Estimates for ideal, clean interfaces

V2AlC (0001) (P63/mmc)/Sr2NI (10-14) (R-3m) junction by ML-r2SCAN+rVV10 (remark: this method failed a lab check: work of separation) => ideal work of separation 1.06 J/m^2
HoHg (100) (Pm-3m)/Li2Te (110) (Fm-3m) junction by ML-r2SCAN+rVV10 (remark: this method failed a lab check: work of separation) => ideal work of separation 1.02 J/m^2